About these data: all values are estimated by a machine-learned model of the named method and are neither calculated nor measured. Some random noise has been added.

Going by ML-predicted HSE06 hybrid DFT, the binding energy (positive if they attract) (between neutral defects) for a defect pair of a substitutional tantalum atom and a substitutional chromium atom in Si should be 2.9 eV.
The ML-predicted HSE06 hybrid DFT data give the interstitial trapping energy (energy before capture minus energy after, neutral charge states throughout) for the complex formed when cobalt at an interstitial site joins a cluster of one Ga substituted next to a vacancy in elemental silicon as 3.8 eV.
Entry for the Zr_i defect attached to a dopant-vacancy complex of composition Zn4V in diamond cubic Si (Fd-3m) (remark: all defects neutral): ML-predicted HSE06 hybrid DFT stepwise interstitial binding energy = 2.3 eV.
The ML-predicted HSE06 hybrid DFT value of the binding energy of the complex for neutral defects (> 0 is attractive) for Fe on Si's site next to Ga on Si's site in zinc-blende SiGe (F-43m, an ordered alloy) is about 0.6 eV.
Next is one silver atom in an interstitial position attached to the vacancy-dopant cluster Sb2V in diamond cubic silicon, where ML-predicted HSE06 hybrid DFT puts the interstitial trapping energy (energy before capture minus energy after, neutral charge states throughout) at about 3.64 eV.
As for sulfur in an interstitial position next to boron in an interstitial position in zincblende Si₀.₅Ge₀.₅ (F4̄3m, an ordered alloy), the binding energy (positive if they attract) (between neutral defects) with ML-predicted HSE06 hybrid DFT comes out at 1.71 eV.
We consider Fe on Ge's site next to Fe on Si's site in zinc-blende SiGe (F-43m, an ordered alloy), for which the ML-predicted HSE06 hybrid DFT association energy (energy released on pairing) for neutral defects is 1.2 eV.
When the iron–nitrogen complex (Fe_i–N_Ge) in zinc-blende SiGe (alloy in an ordered configuration) is treated with ML-predicted HSE06 hybrid DFT, the E_bind (energy cost of separating the pair) for neutral pair from neutral constituents is about 2.2 eV.
The ML-predicted HSE06 hybrid DFT prediction for the association energy for neutral pair from neutral constituents (positive means attraction) of a defect pair of a substitutional Re dopant and a substitutional Ba dopant (ReSi–BaSi) in diamond cubic silicon (#227) is 2.45 eV.
In the case of a vacancy whose nearest neighbours include three Se in diamond-cubic Ge (Fd-3m), the total complex binding energy (summed formation energies of the neutral constituents minus that of the neutral cluster) from ML-predicted HSE06 hybrid DFT is 6.7 eV.
If you need the binding energy (positive if they attract) (between neutral defects) for a complex of an interstitial C atom and a Sr substitutional in α-germanium, ML-predicted HSE06 hybrid DFT gives 2.1 eV.
The value we adopt for the ML-predicted HSE06 hybrid DFT binding energy (positive if they attract) (between neutral defects) of a nearest-neighbor Cl_i–Sb_Si pair in elemental silicon is about 0.9 eV.
Estimated trap binding energy (last interstitial only, all species neutral, positive if trapped) for α-germanium containing an interstitial chlorine atom attached to a vacancy with four Al on neighbouring lattice sites (ML-predicted HSE06 hybrid DFT): 4.8 eV.
For reference, the ML-predicted HSE06 hybrid DFT binding energy (positive if they attract) (between neutral defects) for a nearest-neighbor Sb_Ge–Ru_Ge pair in α-Ge is 1.30 eV.
When interstitial Na next to interstitial S (Na$_{i}$–S$_{i}$) in diamond cubic silicon (Fd-3m) is treated with ML-predicted HSE06 hybrid DFT, the binding energy of the complex (energy cost of separating the pair) for neutral defects is about 1.1 eV.
Question: For a complex of a sulfur substitutional on germanium and interstitial sodium in zinc-blende GeSi (ordered mixed crystal), what is the pairing energy for neutral pair from neutral constituents (> 0 is attractive) in ML-predicted HSE06 hybrid DFT? Answer: 0.8 eV.
